Machine-learning estimates, not calculations

Compound; Functional; W_sep [J m⁻²]
tetragonal ZrS (001) on a cubic Ni3Si (111) substrate; ML-estimated r2SCAN+rVV10; 1.5
tetragonal TaRu (110) on a tetragonal YSi2 (103) substrate; ML-estimated r2SCAN+rVV10; 3.4